Q: What does ML-r2SCAN meta-GGA give for Ce<sub>4</sub>GaMn (R-3m, No. 166)?
A: The predicted band gap is 0.00 eV.